Estimated by a model fitted to DFT

ML-r2SCAN+rVV10 gives a Cu(111)/Mo2C(101) stack (remark: this method has passed no lab check, and failed one on pairs that react) a work of separation of 3.25 J/m².
ML-r2SCAN+rVV10 predicts that an Y(0001)/TiO2-ended BaTiO3(001) stack (remark: this method failed a lab check: a work of adhesion's change between two substrates) has a work of separation of 3.05 J/m².
ML-r2SCAN+rVV10 gives Nb6C5(11-1) [C2/m] on a TbHg(111) [Pm-3m] substrate a work of separation of 3.19 J/m².
ML-r2SCAN+rVV10 gives a TiN(001)/BaWO4(001) stack (remark: this method failed a lab check: a work of adhesion's change between two substrates) a work of separation of 0.78 J/m².
ML-r2SCAN+rVV10 gives ZrTe(10-11) [P-6m2] on a Ga(001) [Cmce] substrate a work of separation of 1.87 J/m².
ML-r2SCAN+rVV10 gives YP(100) [Fm-3m] on a SrO(100) [Fm-3m] substrate (remark: this method failed a lab check: work of separation) a work of separation of 0.62 J/m².
ML-r2SCAN+rVV10 predicts that a Ni(111)/VSi2(11−21) stack (remark: this method has passed no lab check, and failed one on pairs that react) has a work of separation of 4.78 J/m².
ML-r2SCAN+rVV10 predicts that P4132 Mo3Al2C(100) on P41212 SiO2(001) (remark: this method failed a lab check: work of separation) has a work of separation of 2.52 J/m².
ML-r2SCAN+rVV10 predicts that NiGe(001) [Pnma] on an Al2O3(01-12) [R-3c] substrate (remark: this method failed a lab check: work of separation) has a work of separation of 0.83 J/m².
ML-r2SCAN+rVV10 gives an Al3Sc(111)/Ta-ended Ta2N(0001) stack (remark: this method has passed no lab check, and failed one on pairs that react) a work of separation of 4.47 J/m².
ML-r2SCAN+rVV10 predicts that MoP(0001) [P-6m2] on a ThOS(001) [P4/nmm] substrate (remark: this method failed a lab check: work of separation) has a work of separation of 2.6 J/m².
ML-r2SCAN+rVV10 predicts that YNi2(110) [Fd-3m] on a LaSeF(0001) [P6_3/mmc] substrate (remark: this method failed a lab check: work of separation) has a work of separation of 1.88 J/m².
ML-r2SCAN+rVV10 gives TbZn(110) [Pm-3m] on an InAs(110) [F-43m] substrate (remark: this method failed a lab check: work of separation) a work of separation of 1.73 J/m².
ML-r2SCAN+rVV10 predicts that HfO2(110) [Pca2_1] on a B(01-12) [R-3m] substrate has a work of separation of 2.66 J/m².
ML-r2SCAN+rVV10 gives a Tl(0001)/ZnAl2O4(001) stack (remark: this method failed a lab check: a work of adhesion's change between two substrates) a work of separation of 0.47 J/m².
ML-r2SCAN+rVV10 predicts that PrH2(110) [Fm-3m] on an Ag(111) [Fm-3m] substrate has a work of separation of 1.39 J/m².
ML-r2SCAN+rVV10 predicts that InTe(110) [Fm-3m] on a CuPN2(101) [I-42d] substrate (remark: this method failed a lab check: work of separation) has a work of separation of 1.44 J/m².
ML-r2SCAN+rVV10 predicts that Pm-3m YbPd(110) on P-31c Ti6O(10-10) has a work of separation of 2.8 J/m².
ML-r2SCAN+rVV10 predicts that R-3m TlBiS2(10-14) on F-43m ZrCoBi(110) has a work of separation of 1.36 J/m².
ML-r2SCAN+rVV10 gives MgB2(10-11) [P6/mmm] on a V6Si5(010) [Ibam] substrate a work of separation of 3.1 J/m².
ML-r2SCAN+rVV10 gives MoN(10-10) [P6_3mc] on a W(110) [Im-3m] substrate a work of separation of 4.88 J/m².
ML-r2SCAN+rVV10 gives Pb(110) [Fm-3m] on a NbGa3(101) [I4/mmm] substrate a work of separation of 1.7 J/m².
ML-r2SCAN+rVV10 gives BaPbO3(121) [Imma] on a Ca3SnO(110) [Pm-3m] substrate a work of separation of 2.47 J/m².
ML-r2SCAN+rVV10 gives Pt3Si(11-1) [C2/m] on a Pd2Si(11-21) [P-62m] substrate a work of separation of 3.17 J/m².
ML-r2SCAN+rVV10 gives Nb(110) on Co-ended CoSi(111) (FeSi structure) (remark: this method has passed no lab check, and failed one on pairs that react) a work of separation of 4.27 J/m².
ML-r2SCAN+rVV10 predicts that ZrSi(111) [Cmcm] on a Rh(100) [Fm-3m] substrate has a work of separation of 5.08 J/m².
ML-r2SCAN+rVV10 gives ZnTe(100) [F-43m] on a MgGeAs2(001) [I-42d] substrate a work of separation of 1.38 J/m².
ML-r2SCAN+rVV10 gives ZrGe2(010) [Cmcm] on a Ti6Ge5(010) [Ibam] substrate a work of separation of 2.8 J/m².
ML-r2SCAN+rVV10 predicts that TaRu(110) [P4/mmm] on a Pd2Si(11-21) [P-62m] substrate has a work of separation of 4.05 J/m².
ML-r2SCAN+rVV10 predicts that Pm-3m ErMg(100) on Fd-3m HfMo2(100) has a work of separation of 4.05 J/m².
ML-r2SCAN+rVV10 gives ZrC(100) [Fm-3m] on a KErTe2(10-14) [R-3m] substrate (remark: this method failed a lab check: work of separation) a work of separation of 0.69 J/m².
ML-r2SCAN+rVV10 predicts that Os(0001) on CaCO3(10−14) (calcite structure) (remark: this method failed a lab check: a work of adhesion's change between two substrates) has a work of separation of 0.9 J/m².